Machine-learning estimates (not calculations):

Nb3RhTe8 (space group No. 166); ML-r2SCAN+rVV10 (remark: without LO-TO splitting); highest-frequency Γ mode without LO–TO splitting: 245 cm-1
SrRaLiKH6 (space group No. 2); ML-r2SCAN; predicted Eg: 3.11 eV
TbP3S6 (space group No. 11); ML-r2SCAN+rVV10; shear modulus: 18.5 GPa
hexagonal CdS(10-10) grown on trigonal AgScSe2(10-14), coincidence cell 2; ML-r2SCAN+rVV10 with HSE06 band edges; ΔEv (CdS relative to AgScSe2): -1.20 eV
HfSn/diamond(111) contact; ML-r2SCAN with HSE06 band edges (remark: this method failed a lab check); barrier height ΦBn: 3.96 eV
BeRb4As2 (space group No. 166); ML-r2SCAN+rVV10 (remark: without LO-TO splitting); highest-frequency Γ mode without LO–TO splitting: 814 cm-1
cubic NbRuSb(100) grown on cubic C(100); ML-r2SCAN+rVV10 with HSE06 band edges; ΔEv (NbRuSb relative to C): 0.54 eV
monoclinic HfZrO4(001) [ferroelectric hafnia (100)] grown on rhombohedral InSe(0001); ML-r2SCAN+rVV10 with HSE06 band edges; ΔEv (HfZrO4 relative to InSe): -2.85 eV